# Approximate values from a learned model for materials that may not exist

We ran ML-r²SCAN with HSE06 band edges on Ta$_2$AlC on InGaP$_2$ (110) (remark: this method failed a lab check) and found that its electron barrier is 0.55 eV.
When ZrNi$_3$ on 3C-SiC (110) is calculated with ML-r²SCAN with HSE06 band edges (remark: this method failed a lab check), the electron barrier is 0.62 eV.
We ran ML-r²SCAN with HSE06 band edges on Pt$_5$Ga$_3$ on H-terminated diamond (001) (remark: this method failed a lab check) and found that its electron barrier is 4.91 eV.
We ran ML-r²SCAN with HSE06 band edges on CuGa2 on InAlP2(001) (remark: this method failed a lab check) and found that its electron barrier is 1.20 eV.
We ran ML-r²SCAN with HSE06 band edges on Pt$_5$Ga$_3$ on GaSb (001) (remark: this method failed a lab check) and found that its electron barrier is 0.41 eV.
We ran ML-r²SCAN with HSE06 band edges on ScIr$_2$ on Si (110), with interfacial Al (remark: this method failed a lab check) and found that its electron barrier is 0.58 eV.
When Sc$_5$Si$_3$ on Si (110), with interfacial Be is calculated with ML-r²SCAN with HSE06 band edges (remark: this method failed a lab check), the electron barrier is 0.30 eV.
We ran ML-r²SCAN with HSE06 band edges on WN on Ge (111) (remark: this method failed a lab check) and found that its electron barrier is 0.46 eV.
When PtSi on GaN (0001) is calculated with ML-r²SCAN with HSE06 band edges (remark: this method failed a lab check), the electron barrier is 1.06 eV.
When PdZn on ZnO(000-1) is calculated with ML-r²SCAN with HSE06 band edges (remark: this method failed a lab check), the electron barrier is 0.21 eV.
When WB$_2$ on Si (001), with interfacial In is calculated with ML-r²SCAN with HSE06 band edges (remark: this method failed a lab check), the electron barrier is 0.52 eV.
We ran ML-r²SCAN with HSE06 band edges on BaGe$_6$ on SiGe (001) (remark: this method failed a lab check) and found that its electron barrier is 0.78 eV.
We ran ML-r²SCAN with HSE06 band edges on Pt on N-terminated diamond (110) (remark: this method failed a lab check) and found that its electron barrier is 2.39 eV.
When Ag$_3$Sn on GaAs (001) is calculated with ML-r²SCAN with HSE06 band edges (remark: this method failed a lab check), the electron barrier is 0.79 eV.
We ran ML-r²SCAN with HSE06 band edges on Nb3In on c-BN(001) (remark: this method failed a lab check) and found that its electron barrier is 3.42 eV.
We ran ML-r²SCAN with HSE06 band edges on Be2Fe on diamond(001) (remark: this method failed a lab check) and found that its electron barrier is 4.22 eV.